Estimates for ideal, clean interfaces

Calculations on the cubic LaPb3(100)/cubic NdB6(111) interface with estimated r2SCAN+rVV10 yield a work of separation of 1.32 J m⁻². With estimated r2SCAN+rVV10, we obtain for Im-3m Fe(100) on Pm-3m TbZn(110) a work of separation of 3.2 J m⁻². Calculations on the orthorhombic ScGe(111)/B2 ErMg(100) interface with estimated r2SCAN+rVV10 yield a work of separation of 2.21 J m⁻². Calculations on the L12 ThRh3(111)/cubic MgTe2(100) interface with estimated r2SCAN+rVV10 (remark: this method failed a lab check: work of separation) yield a work of separation of 2.21 J m⁻².